Task: estimate the ML-DFT (r2SCAN) result for Co<sub>2</sub>Ge<sub>3</sub> (I4/mmm, #139).
Answer: highest magnetic moment on any atom 0.48 μ_B

Task: estimate the ML-r²SCAN+U result for Cd<sub>3</sub>Ca<sub>5</sub>Ba<sub>2</sub>O<sub>20</sub> (P-1, #2) (calculated at 300 K).
Answer: median phonon lifetime (heat-carrying modes) 5.4 ps

Q: What does ML-DFT (r2SCAN) give for Ga<sub>7</sub>Ir<sub>2</sub>Zn<sub>3</sub> (Cmmm, #65)?
A: The imaginary part of the interband dielectric function at 0.75 eV is 41.7.

Q: What does ML-r²SCAN+rVV10 give for CrPSe<sub>3</sub>S (C2/m, #12) (calculated at 300 K)?
A: The median heat-carrier speed is 2.26 km s⁻¹.